Source of all values: a machine-learned model estimating the named method's output, not calculations or measurements. Some random noise has been added.

Question: For the carbon-niobium pair (C(O)–Nb(In)) in bixbyite In2O3, what is the pairing energy (> 0 is attractive) for neutral pair from neutral constituents in ML-HSE06? Answer: about 1.9 eV.
Checked the ML-HSE06 association energy (neutral pair from neutral constituents, energy released on pairing) for a vacancy on the O sublattice neighboring Mo incorporated on the Zr sublattice in zircon (ZrSiO4) and got about 2.91 eV.
For an As<sub>O</sub>-Pd<sub>Cu</sub> pair in cuprite (red copper oxide), we find the ML-HSE06 binding energy (positive if they attract) (between neutral defects) to be 1.55 eV.
For Br on O's site next to F on O's site in HfO2 (Pca21), the ML-HSE06 binding energy (positive if they attract) (between neutral defects) is 0.24 eV.
The E_b for neutral pair from neutral constituents (isolated defects minus complex) obtained with ML-HSE06 for a vacancy of La next to P on O's site in rhombohedral LaAlO3 (R-3c) is about 3.6 eV.
As for a defect pair of the molybdenum interstitial and lanthanum replacing gallium in zinc-blende gallium phosphide, the binding energy (positive if they attract) (between neutral defects) with ML-HSE06 comes out at 1.11 eV.
